compound  space group  case  method  result
hexagonal RaGe4O9  No. 188  temperature: 300  ML-r2SCAN  r2SCAN-BTE orientationally averaged lattice thermal conductivity at room temperature in the isotopically pure limit 3.4 W m-1 K-1
tetragonal ordered Mg0.5Zn0.5S  No. 115  -  ML-r2SCAN  r2SCAN-BTE orientationally averaged lattice thermal conductivity at room temperature in the isotopically pure limit 19.0 W m-1 K-1
tetragonal Rb4Na2Ag3P3  No. 134  temp. 300 K  ML-r2SCAN+rVV10  isotopically pure lattice thermal conductivity 0.88 W m-1 K-1
orthorhombic Li2Mg3Ge3O4N4  No. 17  temperature: 300  ML-r2SCAN  r2SCAN-BTE orientationally averaged lattice thermal conductivity at room temperature in the isotopically pure limit 21.9 W m-1 K-1
trigonal Lu2OCl4  No. 162  temperature: 300  ML-r2SCAN  r2SCAN-BTE orientationally averaged lattice thermal conductivity at room temperature in the isotopically pure limit 2.98 W m-1 K-1
cubic Cu4ZrTe4  No. 215  temp. 300 K  ML-r2SCAN+rVV10  isotopically pure lattice thermal conductivity 3.8 W m-1 K-1
triclinic NaDyNi2Pd6O18  No. 2  -  ML-r2SCAN  r2SCAN-BTE orientationally averaged lattice thermal conductivity at room temperature in the isotopically pure limit 10.3 W m-1 K-1
Eu2HoTaO6  P21/c  at 300 K  ML-r2SCAN  isotopically pure lattice thermal conductivity 3.7 W m-1 K-1
trigonal AsCrTeO6  No. 163  -  ML-r2SCAN  r2SCAN-BTE orientationally averaged lattice thermal conductivity at room temperature in the isotopically pure limit 21.3 W m-1 K-1
triclinic Cs6Fe5Cl6F15  No. 2  temp. 300 K  ML-r2SCAN+U  isotopically pure lattice thermal conductivity 0.61 W m-1 K-1
tetragonal Cd2ZnBeS4  No. 82  -  ML-r2SCAN  r2SCAN-BTE orientationally averaged lattice thermal conductivity at room temperature in the isotopically pure limit 8.2 W m-1 K-1
RbCdF3  C2/m  at 300 K  ML-r2SCAN+U  isotopically pure lattice thermal conductivity 1.10 W m-1 K-1
monoclinic AsS2  No. 5  -  ML-r2SCAN+D4  r2SCAN-BTE orientationally averaged lattice thermal conductivity at room temperature in the isotopically pure limit 1.38 W m-1 K-1
monoclinic Y4Ba3In14Sn3N24  No. 8  -  ML-r2SCAN  r2SCAN-BTE orientationally averaged lattice thermal conductivity at room temperature in the isotopically pure limit 5.5 W m-1 K-1
triclinic C6H8N2S4  No. 1  temp. 300 K  ML-r2SCAN  isotopically pure lattice thermal conductivity 1.53 W m-1 K-1
MnSb2Mo2WO12  P21/m  at 300 K  ML-r2SCAN  isotopically pure lattice thermal conductivity 2.20 W m-1 K-1
layered perovskite neodymium dititanate  -  -  ML-r2SCAN  r2SCAN-BTE orientationally averaged lattice thermal conductivity at room temperature in the isotopically pure limit 2.60 W m-1 K-1
ZnMnF6  P-31c  at 300 K  ML-r2SCAN+U  isotopically pure lattice thermal conductivity 4.8 W m-1 K-1
tetragonal cadmium gallate  No. 121  -  ML-r2SCAN+rVV10  r2SCAN-BTE orientationally averaged lattice thermal conductivity at room temperature in the isotopically pure limit 12.1 W m-1 K-1
Ba2ZnO2F2  I4/mmm  at 300 K  ML-r2SCAN  isotopically pure lattice thermal conductivity 3.4 W m-1 K-1
SnSbScO6  P42nm  at 300 K  ML-r2SCAN  isotopically pure lattice thermal conductivity 24.6 W m-1 K-1
monoclinic Rb2PbUSe4  No. 10  temp. 300 K  ML-r2SCAN+rVV10  isotopically pure lattice thermal conductivity 1.29 W m-1 K-1
cubic TaPtGa  No. 216  temp. 300 K  ML-r2SCAN  isotopically pure lattice thermal conductivity 31.9 W m-1 K-1
tetragonal MgAlGaGeAs2P2  No. 121  temperature: 300  ML-r2SCAN  r2SCAN-BTE orientationally averaged lattice thermal conductivity at room temperature in the isotopically pure limit 25.5 W m-1 K-1